Q: What does ML-r²SCAN+rVV10 with HSE06 band edges give for oxygen at the tellurium position in Ga2TeS2 in No. 9 (remark: further charges may be stable)?
A: The transition level above valence band (0/-1) is 2.21 eV.

Task: estimate the ML-r²SCAN with HSE06 band edges result for antimony at the boron position in BAs in No. 186 (remark: further charges may be stable).
Answer: transition level above valence band (0/-1) 1.61 eV

Task: estimate the ML-hybrid DFT (HSE06) result for nitrogen at the oxygen position in Al4BaO7 in No. 62 (remark: further charges may be stable).
Answer: transition level above valence band (0/-1) 2.40 eV

Task: estimate the ML-hybrid DFT (HSE06) result for tin at the antimony position in ZnSb in No. 61 (remark: further charges may be stable).
Answer: transition level above valence band (0/-1) 0.00 eV

Task: estimate the ML-r²SCAN+rVV10 with HSE06 band edges result for a zinc-on-tellurium antisite defect in ZnCdTe2 in No. 115 (remark: further charges may be stable).
Answer: transition level above valence band (0/-1) 1.38 eV

Q: What does ML-hybrid DFT (HSE06) give for nitrogen at the selenium position in ArSe2 in No. 3 (remark: further charges may be stable)?
A: The transition level above valence band (0/-1) is 1.06 eV.

Q: What does ML-r²SCAN+rVV10 with HSE06 band edges give for a silver-on-vanadium antisite defect in VAg3S4 in No. 215 (remark: further charges may be stable)?
A: The transition level above valence band (0/-1) is 0.74 eV.

Q: What does ML-r²SCAN with HSE06 band edges give for phosphorus at the sulfur position in Ga2S3 in No. 9 (remark: further charges may be stable)?
A: The transition level above valence band (0/-1) is 0.84 eV.

Task: estimate the ML-r²SCAN+rVV10 with HSE06 band edges result for plutonium at the copper position in sulvanite-type TaCu3Te4 (remark: further charges may be stable).
Answer: transition level above valence band (0/-1) 1.35 eV

Task: estimate the ML-r²SCAN+rVV10 with HSE06 band edges result for a vacant copper site in Cd3Cu2Ge2S8 in No. 81 (remark: further charges may be stable).
Answer: transition level above valence band (0/-1) 0.13 eV

Q: What does ML-DD-RSH-CAM give for nickel at the beryllium position in Be2GeSiP4 in No. 82 (remark: further charges may be stable)?
A: The transition level above valence band (0/-1) is 1.33 eV.

Task: estimate the ML-hybrid DFT (HSE06) result for sulfur at the oxygen position in CaSi4O9 in No. 188 (remark: further charges may be stable).
Answer: transition level above valence band (0/-1) 5.72 eV